Estimated by a model fitted to DFT

hexagonal YGa2(10-11)/orthorhombic Zr3AlN(001) interface; ML-r²SCAN+rVV10; work of separation 2.39 J/m²
cubic PdSb2(100)/orthorhombic TaB(010) interface; ML-r²SCAN+rVV10; work of separation 3.1 J/m²
cubic YMg(111)/cubic Pt(111) interface; ML-r²SCAN+rVV10; work of separation 4.44 J/m²
orthorhombic Ru4Si3(001)/hexagonal YCo5(10-10) interface; ML-r²SCAN+rVV10; work of separation 4.5 J/m²
rhombohedral Y2C(0001)/tetragonal TiH2(101) interface; ML-r²SCAN+rVV10; work of separation 2.01 J/m²
monoclinic Ta6S(001)/cubic Cr(110) interface; ML-r²SCAN+rVV10; work of separation 4.29 J/m²
cubic YAg(110)/cubic BaF2(111) interface; ML-r²SCAN+rVV10 (remark: this method failed a lab check: work of separation); work of separation 0.98 J/m²
cubic Mo(110)/triclinic Ca2V2O7(001) interface; ML-r²SCAN+rVV10 (remark: this method failed a lab check: work of separation); work of separation 1.85 J/m²